Calculated results with some random noise added

compound; system; functional; binding energy (positive if they attract) (between neutral defects) [eV]
monoclinic HfO2; tin atom occupying a hafnium site next to a vacant oxygen site; approximate HSE06; 1.99